| Crystal | Symmetry | Case | Method | Remark | Result |
|---|---|---|---|---|---|
| ordered Hg0.75Zn0.25S | P-43m, No. 215 | Al replacing Zn, at the defect's most favorable μ limit | ML-r²SCAN+rVV10 with HSE06 band edges | further charges may be stable | defect formation energy with E_F halfway between the VBM and CBM -0.59 eV |
| SrYIn2Ni23P8 | Pnma, No. 62 | - | ML-r2SCAN | - | shear modulus μ 69 GPa |
| chalcocyanite (copper sulfate) | - | - | ML-r²SCAN and HSE06 | - | electronic dielectric constant 3.06 |
| Pt3Sn(111) on a brookite-structured TiO2(001) substrate | - | - | ML-r²SCAN+rVV10 with HSE06 band edges | - | Schottky barrier to the conduction band 0.87 eV |